Machine-learning estimates, not calculations

Q: What does surrogate r²SCAN+rVV10 give for a F-43m NbFeSb (100)/Pnnm CaCl$_2$ (010) stack?
A: The W$_{sep}$ is 0.75 J/m2.

Task: estimate the surrogate r²SCAN+rVV10 result for a Pm-3m AuZn (110)/Im-3m Ta (100) stack.
Answer: W$_{sep}$ 3.64 J/m2